Surrogate-model predictions

When a hexagonal Hf2S(10-10)/trigonal TiTe2(0001) stack is calculated with ML-estimated r2SCAN+rVV10, the work of separation is 0.6 J/m².

We ran ML-estimated r2SCAN+rVV10 on an orthorhombic TiSi(001)/cubic HfRu(110) stack and found that its work of separation is 3.5 J/m².

We ran ML-estimated r2SCAN+rVV10 on a cubic Li(100)/tetragonal BaHBr(001) stack (remark: this method failed a lab check: work of separation) and found that its work of separation is 0.2 J/m².

We ran ML-estimated r2SCAN+rVV10 on a cubic MgPd(110)/cubic YSb(100) stack and found that its work of separation is 1.5 J/m².

When P-3m1 Ta2C(0001) on P63/mmc WSe2(0001) is calculated with ML-estimated r2SCAN+rVV10 (remark: this method failed a lab check: work of separation), the work of separation is 1.3 J/m².

When a trigonal CdAs2O6(10-10)/cubic C(100) stack is calculated with ML-estimated r2SCAN+rVV10, the work of separation is 2.9 J/m².

We ran ML-estimated r2SCAN+rVV10 on R-3m LiPb(11-20) on Imma Zn2SnO4(010) [spinel (110)] (remark: this method failed a lab check: work of separation) and found that its work of separation is 2 J/m².

We ran ML-estimated r2SCAN+rVV10 on P-421c Pd4Se(001) on I4/mmm TaNi2(110) and found that its work of separation is 4.3 J/m².